ML estimates for known or invented materials

We ran ML-r2SCAN on a CuHf/a-HfO2 stack (remark: a learned potential made the glass; this method failed a lab check) and found that its EWF is 3.6 eV. When a copper/a-HfSiO4 stack, interfacial oxygen 7 nm⁻² is calculated with ML-r2SCAN (remark: a learned potential made the glass; this method failed a lab check), the EWF is 5.8 eV. When a crystalline NbZrN2/a-ZrO2 stack is calculated with ML-r2SCAN (remark: a learned potential made the glass; this method failed a lab check), the EWF is 3.5 eV. When a Pd3Fe/a-HfO2 stack is calculated with ML-r2SCAN (remark: a learned potential made the glass; this method failed a lab check), the EWF is 4.7 eV. When crystalline TaC on amorphous HfSiO4 with 2 O/nm² between them is calculated with ML-r2SCAN (remark: a learned potential made the glass; this method failed a lab check), the EWF is 5.0 eV. We ran ML-r2SCAN on an Ir3Ti/a-ZrO2 stack, interfacial oxygen 2 nm⁻² (remark: a learned potential made the glass; this method failed a lab check) and found that its EWF is 4.6 eV. When Sb3Pd on amorphous HfSiO4 is calculated with ML-r2SCAN (remark: a learned potential made the glass; this method failed a lab check), the EWF is 4.7 eV. We ran ML-r2SCAN on a Zr3Ag/a-Al2O3 stack (remark: a learned potential made the glass; this method failed a lab check) and found that its EWF is 3.7 eV. When Nb3Bi on amorphous ZrO2 is calculated with ML-r2SCAN (remark: a learned potential made the glass; this method failed a lab check), the EWF is 4.1 eV. We ran ML-r2SCAN on a crystalline MnTi/a-ZrO2 stack (remark: a learned potential made the glass; this method failed a lab check) and found that its EWF is 3.6 eV. We ran ML-r2SCAN on a largely disordered CdTc/a-HfO2 stack, interfacial oxygen 7 nm⁻² (remark: a learned potential made the glass; this method failed a lab check) and found that its EWF is 4.9 eV. When a Pb3W/a-ZrO2 stack, interfacial oxygen 4.5 nm⁻² is calculated with ML-r2SCAN (remark: a learned potential made the glass; this method failed a lab check), the EWF is 4.4 eV. We ran ML-r2SCAN on a Fe3Bi/a-Al2O3 stack (remark: a learned potential made the glass; this method failed a lab check) and found that its EWF is 4.4 eV. When crystalline Ti3HfN4 on amorphous HfO2 with 2 O/nm² between them is calculated with ML-r2SCAN (remark: a learned potential made the glass; this method failed a lab check), the EWF is 4.2 eV. We ran ML-r2SCAN on a crystalline W3Cr/a-Al2O3 stack, interfacial oxygen 2 nm⁻² (remark: a learned potential made the glass; this method failed a lab check) and found that its EWF is 4.3 eV.